Neural-network predictions for possibly hypothetical materials.

Formula; Symmetry; Method; Vibrational free energy (200 K) [meV/atom]
barium manganese arsenide; P-3m1, trigonal; ML-r2SCAN; -1